Estimated by a model fitted to DFT

| crystal | space group | case | method | migration barrier [eV] |
|---|---|---|---|---|
| diamond-cubic C | - | vacancy-assisted diffusion of substitutional Ga on C sites, charge state +1 | surrogate r²SCAN | 9.72 |
| BAs | F-43m | Ge migration by the interstitial mechanism, zinc-blende, charge 0 | ML-predicted r²SCAN | 1.36 |
| zinc blende BN | - | Crᵢ diffusion, charge state +1 | surrogate HSE | 1.99 |
| wurtzite GaN | - | vacancy-assisted diffusion of substitutional W on Ga sites, charge state 0 | ML-predicted r²SCAN | 2.74 |